# Learned estimates of DFT results (not simulated directly)

ML-r²SCAN+rVV10 gives CsZr$_{4}$Te$_{8}$ (R-3m) a ħω_p of 2.04 eV.
ML-r²SCAN predicts that La$_{2}$AlGe$_{3}$ (Imm2) has a ħω_p of 3.89 eV.